Sr2La2Pb2S7 (strontium lanthanum lead sulfide) (space group I4/mmm) by ML-r2SCAN with spin–orbit coupling → α (VB spin splitting) 0.0000 eV Å
Cd(BF4)F (space group C2/c) by ML-r2SCAN with spin–orbit coupling → α (VB spin splitting) 0.0000 eV Å
BeAl2I8 (beryllium aluminum iodide) (space group C2/m) by ML-r2SCAN with spin–orbit coupling → α (VB spin splitting) 0.0000 eV Å
Cs8F3Br5 (space group R-3m) by ML-r2SCAN with spin–orbit coupling → α (VB spin splitting) 0.0000 eV Å
Ba2SF2 (space group P-3m1) by ML-r2SCAN with spin–orbit coupling → α (VB spin splitting) 0.0000 eV Å
ZnSeS (space group P21/c) by ML-r2SCAN with spin–orbit coupling → α (VB spin splitting) 0.0000 eV Å
Rb2CaP4O12 (space group P4/nbm) by ML-r2SCAN with spin–orbit coupling → α (VB spin splitting) 0.0000 eV Å
C10H14Cl6N4Sn (space group P-1) by ML-r2SCAN with spin–orbit coupling → α (VB spin splitting) 0.0000 eV Å
SmSiBiP2O9 (space group I-4m2) by ML-r2SCAN with spin–orbit coupling → α (VB spin splitting) 0.0938 eV Å
Zr2(CN2)N2 (space group P63mc) by ML-r2SCAN with spin–orbit coupling → α (VB spin splitting) 0.0688 eV Å
Li16ScIn3Rh12O32 (space group P-1) by ML-r2SCAN with spin–orbit coupling → α (VB spin splitting) 0.0000 eV Å
Ba3Zr3UCO10 (space group P-1) by ML-r2SCAN with spin–orbit coupling → α (VB spin splitting) 0.0000 eV Å
La3Sn2SbRu4Se14 (space group P-1) by ML-r2SCAN with spin–orbit coupling → α (VB spin splitting) 0.0000 eV Å
CoIn2Br4 (cobalt indium bromide) (space group C2/m) by ML-r2SCAN with spin–orbit coupling → α (VB spin splitting) 0.0000 eV Å
C6H5O3PSn (tin(II) phenylphosphonate) (space group C2/m) by ML-r2SCAN with spin–orbit coupling → α (VB spin splitting) 0.0000 eV Å
K2Zn3Cl8 (potassium zinc chloride) (space group C2/m) by ML-r2SCAN with spin–orbit coupling → α (VB spin splitting) 0.0000 eV Å
LaB2O4Br (space group P-1) by ML-r2SCAN with spin–orbit coupling → α (VB spin splitting) 0.0000 eV Å
Ag5LaF8 (silver lanthanum fluoride) (space group I-4m2) by ML-r2SCAN with spin–orbit coupling → α (VB spin splitting) 0.1362 eV Å
Li5TlO4 (space group Pmmn) by ML-r2SCAN with spin–orbit coupling → α (VB spin splitting) 0.0000 eV Å
B24H28I2O6 (space group P-1) by ML-r2SCAN with spin–orbit coupling → α (VB spin splitting) 0.0000 eV Å
Ba3Cd3PdO8 (barium cadmium palladium oxide) (space group R-3m) by ML-r2SCAN with spin–orbit coupling → α (VB spin splitting) 0.0000 eV Å
Rb2GdV3S2O13 (space group C2/c) by ML-r2SCAN with spin–orbit coupling → α (VB spin splitting) 0.0000 eV Å
Na4Mg2WO7 (sodium magnesium tungsten oxide) (space group Immm) by ML-r2SCAN with spin–orbit coupling → α (VB spin splitting) 0.0000 eV Å
K2NpO2Cl4 (space group C2/m) by ML-r2SCAN with spin–orbit coupling → α (VB spin splitting) 0.0000 eV Å